formula  space group  system  method  heat of solution from its element [eV]
face-centered cubic Au  -  dilute-limit Rh incorporation  ML-r2SCAN  0.53
La  No. 194  dilute-limit Co incorporation  ML-r2SCAN  0.82
fcc Ti  -  dilute-limit Sc incorporation  ML-r2SCAN  0.52
W  Pm-3n  dilute Ti solute  ML-r2SCAN  -0.39